Formula	Space group	Method	Result
Sc2Br	P-3m1	ML-DFT (r2SCAN)	modulus of elasticity in shear 22.7 GPa
amorphous Al82Ta18 oxynitride with 29% N	-	an ML model of a learned potential	ρ 4.36 g/cm³